Surrogate-model predictions for materials that may not exist (not calculations):

| crystal | symmetry | functional | predicted band gap [eV] |
|---|---|---|---|
| cobalt(II,III) oxide | Ibam | ML-HSE06 hybrid DFT | 2.6 |